A fitted model's guesses for real and hypothetical materials:

compound & theory & remark & Schottky barrier to the conduction band [eV] \\
\hline
1L-SnSe in contact with RuO$_2$(110) & ML-r²SCAN+rVV10 with HSE06 band edges & this method failed a lab check & 0.99 \\
1L-ZrS$_3$ in contact with As(01$\bar{1}$2) & ML-r²SCAN+rVV10 with HSE06 band edges & this method failed a lab check & 0.16 \\
1L-GeS in contact with Cu(110) & ML-r²SCAN+rVV10 with HSE06 band edges & this method failed a lab check & 0.91 \\
1L-MoTe$_2$ in contact with HfN(100) & ML-r²SCAN+rVV10 with HSE06 band edges & this method failed a lab check & 0.50 \\
1L-PdSe$_2$ in contact with Td-WTe$_2$ & ML-r²SCAN+rVV10 with HSE06 band edges & this method failed a lab check & 1.09 \\
1L-Bi$_2$Se$_3$ in contact with Cu(100) & ML-r²SCAN+rVV10 with HSE06 band edges & this method failed a lab check & -0.80 \\
1L-WSe$_2$ in contact with MoSi$_2$(110) & ML-r²SCAN+rVV10 with HSE06 band edges & this method failed a lab check & 0.58 \\
monolayer BiOBr on TiS2 & ML-r²SCAN+rVV10 with HSE06 band edges & this method failed a lab check & 1.07 \\
monolayer antimonene on Ir(100) & ML-r²SCAN+rVV10 with HSE06 band edges & this method failed a lab check & 1.00 \\
1L-WSe$_2$ in contact with RuO$_2$(110) & ML-r²SCAN+rVV10 with HSE06 band edges & this method failed a lab check & 1.63 \\
monolayer GaS on Ag(111) & ML-r²SCAN+rVV10 with HSE06 band edges & this method failed a lab check & 0.46 \\
1L-ZrNCl in contact with Cu$_3$Au(111) & ML-r²SCAN+rVV10 with HSE06 band edges & this method failed a lab check & 0.23 \\
monolayer ZrNCl on Os(10-10) & ML-r²SCAN+rVV10 with HSE06 band edges & this method failed a lab check & 0.21 \\
monolayer BiOBr on HfSiS & ML-r²SCAN+rVV10 with HSE06 band edges & this method failed a lab check & -0.07 \\
1L-InSe in contact with Cd(0001) & ML-r²SCAN+rVV10 with HSE06 band edges & this method failed a lab check & 0.05 \\
monolayer Bi2Te3 on Pb(100) & ML-r²SCAN+rVV10 with HSE06 band edges & this method failed a lab check & -0.73 \\
1L-PtTe$_2$ in contact with Au(110) & ML-r²SCAN+rVV10 with HSE06 band edges & this method failed a lab check & 0.74 \\
1L-α-In$_2$Se$_3$ (tetrahedral In down) in contact with Y(10$\bar{1}$0) & ML-r²SCAN+rVV10 with HSE06 band edges & this method failed a lab check & 0.38 \\
1L-PbI$_2$ in contact with PtTe$_2$ & ML-r²SCAN+rVV10 with HSE06 band edges & this method failed a lab check & 0.13 \\
1L-BiOI in contact with TaSe$_2$ & ML-r²SCAN+rVV10 with HSE06 band edges & this method failed a lab check & 0.76 \\
1L-InSe in contact with Cr(110) & ML-r²SCAN+rVV10 with HSE06 band edges & this method failed a lab check & 0.93 \\
monolayer arsenene on Ta(110) & ML-r²SCAN+rVV10 with HSE06 band edges & this method failed a lab check & 0.96 \\
1L-ZrS$_3$ in contact with In(101) & ML-r²SCAN+rVV10 with HSE06 band edges & this method failed a lab check & 0.04 \\
1L-ZrSe$_2$ in contact with ZrSiTe & ML-r²SCAN+rVV10 with HSE06 band edges & this method failed a lab check & 0.28 \\
1L-PbI$_2$ in contact with Re(0001) & ML-r²SCAN+rVV10 with HSE06 band edges & this method failed a lab check & -0.09 \\
monolayer PtSe2 on Fe(110) & ML-r²SCAN+rVV10 with HSE06 band edges & this method failed a lab check & 1.15 \\
1L-MoSSe (Se side down) in contact with VN(100) & ML-r²SCAN+rVV10 with HSE06 band edges & this method failed a lab check & 0.45 \\
1L-PtSe$_2$ in contact with VSe$_2$ & ML-r²SCAN+rVV10 with HSE06 band edges & this method failed a lab check & 1.00 \\
1L-MoSSe (S side down) in contact with TiS$_2$ & ML-r²SCAN+rVV10 with HSE06 band edges & this method failed a lab check & 1.40 \\
monolayer PdSe2 on Ta2Se & ML-r²SCAN+rVV10 with HSE06 band edges & this method failed a lab check & 0.60 \\
1L-GaTe in contact with Pd(111) & ML-r²SCAN+rVV10 with HSE06 band edges & this method failed a lab check & 0.97 \\
1L-WSe$_2$ in contact with Cu(111) & ML-r²SCAN+rVV10 with HSE06 band edges & this method failed a lab check & 0.65 \\